rhombohedral Ag4RhZn2In (R-3m, No. 166) by ML-DFT (r2SCAN) -> (ρλ)_max (worst transport axis) 14.0 ×10⁻¹⁶ Ω m²
monoclinic NaEu2AlP3 (C2/m, No. 12) by ML-DFT (r2SCAN) -> (ρλ)_max (worst transport axis) 436 ×10⁻¹⁶ Ω m²
tetragonal Ca3Sm2Ga (P4/mmm, No. 123) by ML-DFT (r2SCAN) -> (ρλ)_max (worst transport axis) 56 ×10⁻¹⁶ Ω m²
monoclinic Ca5Zr5Co18Rh12 (Pm, No. 6) by ML-DFT (r2SCAN) -> (ρλ)_max (worst transport axis) 43.1 ×10⁻¹⁶ Ω m²
trigonal V4SiRu5 (P3m1, No. 156) by ML-DFT (r2SCAN) -> (ρλ)_max (worst transport axis) 34.3 ×10⁻¹⁶ Ω m²
TmGaSi (P-6m2) by ML-DFT (r2SCAN) -> (ρλ)_max (worst transport axis) 41.4 ×10⁻¹⁶ Ω m²
hexagonal Co3Ga4Al (P63mc, No. 186) by ML-DFT (r2SCAN) -> (ρλ)_max (worst transport axis) 39.6 ×10⁻¹⁶ Ω m²
monoclinic Hf2Zr2Cu3 (C2/m, No. 12) by ML-DFT (r2SCAN) -> (ρλ)_max (worst transport axis) 28.8 ×10⁻¹⁶ Ω m²